{"formula": "melt-quenched amorphous 35.1La2O3-64.9HfO2 (mol%)", "xc": "ML-r²SCAN with HSE06's shift", "remark": "a learned potential made the glass; this method failed a lab check", "estimated Tauc gap [eV]": 5.39}
{"formula": "melt-quenched amorphous Al27S73", "xc": "ML-r²SCAN with HSE06's shift", "remark": "a learned potential made the glass; this method failed a lab check", "estimated Tauc gap [eV]": 2.77}
{"formula": "amorphous Sn69W21S10 oxide", "xc": "ML-r²SCAN with HSE06's shift", "remark": "a learned potential made the glass; this method failed a lab check", "estimated Tauc gap [eV]": 3.48}
{"formula": "melt-quenched amorphous Bi12Ag16Ga10Te62", "xc": "ML-r²SCAN with HSE06's shift", "remark": "a learned potential made the glass; this method failed a lab check", "estimated Tauc gap [eV]": 0.56}
{"formula": "melt-quenched amorphous 74.7ZrO2-20TiO2-2.6Y2O3-2.6Al2O3 (mol%)", "xc": "ML-r²SCAN with HSE06's shift", "remark": "a learned potential made the glass; this method failed a lab check", "estimated Tauc gap [eV]": 4.45}
{"formula": "melt-quenched amorphous 74SiO2-26ZrO2 (mol%)", "xc": "ML-r²SCAN with HSE06's shift", "remark": "a learned potential made the glass; this method failed a lab check", "estimated Tauc gap [eV]": 5.94}
{"formula": "melt-quenched amorphous SnO1.854N0.098", "xc": "ML-r²SCAN with HSE06's shift", "remark": "a learned potential made the glass; this method failed a lab check", "estimated Tauc gap [eV]": 2.14}
{"formula": "amorphous Ti66B34 oxide", "xc": "ML-r²SCAN with HSE06's shift", "remark": "a learned potential made the glass; this method failed a lab check", "estimated Tauc gap [eV]": 4.12}
{"formula": "amorphous Ti83Zr10Al7 oxide", "xc": "ML-r²SCAN with HSE06's shift", "remark": "a learned potential made the glass; this method failed a lab check", "estimated Tauc gap [eV]": 4.05}
{"formula": "melt-quenched amorphous 26.6B2O3-48.1WO3-16.5ZnO-8.9HfO2 (mol%)", "xc": "ML-r²SCAN with HSE06's shift", "remark": "a learned potential made the glass; this method failed a lab check", "estimated Tauc gap [eV]": 4.43}
{"formula": "melt-quenched amorphous 52HfO2-34SiO2-14TiO2 (mol%)", "xc": "ML-r²SCAN with HSE06's shift", "remark": "a learned potential made the glass; this method failed a lab check", "estimated Tauc gap [eV]": 4.42}
{"formula": "amorphous Y43Ba35Te22 oxide", "xc": "ML-r²SCAN with HSE06's shift", "remark": "a learned potential made the glass; this method failed a lab check", "estimated Tauc gap [eV]": 3.89}